Learned estimates of DFT results for real and hypothetical materials (not simulated directly)

## Ti2AlC/InGaAs2(001) interface
ML-r²SCAN with HSE06 band edges results
remark: this method failed a lab check
φBn: -0.22 eV

## amorphous hafnium aluminum lanthanum zirconium oxide (Al/(Hf+Al+La+Zr) = 0.18, La/(Hf+Al+La+Zr) = 0.14, Zr/(Hf+Al+La+Zr) = 0.13)
ML-r²SCAN+rVV10 results
remark: a learned potential made the glass
volumetric mass density: 7.55 g/cm^3

## Ni8Pd7Rh2O20 (Imm2), neutral Pd-site vacancy, Pd-rich
ML-r²SCAN+U results
ΔEf: 1.13 eV

## bilayer Ni2SbS2
ML-r²SCAN+rVV10 results
remark: this method failed a lab check
work of separation W_sep: 0.500 J m-2

## CoFeSe3 (P21/m), (21-1) surface
ML-r²SCAN+rVV10 results
E_vac − EF: 5.40 eV

## SiC (F-43m), N atom occupying a C lattice site
ML-DD-RSH-CAM results
remark: further charges may be stable
(+/0) donor level above the valence band: 2.47 eV

## RuIr2O7 (C2/c), (11-2) surface
ML-r²SCAN+rVV10 results
E_vac − EF: 6.32 eV

## CuPd(110)/TiC(001)
ML-r²SCAN+rVV10 results
remark: this method failed a lab check
W_sep: 2.81 J m-2